Task: estimate the ML-DFT-r2SCAN result for RhAuBi6 (C2/m).
Answer: intrinsic resistivity at 300 K 85 micro-ohm cm

Q: What does ML-DFT-r2SCAN give for Hf2Ga3/GaN(10-10)?
A: The interfacial energy γ is 0.85 J/m².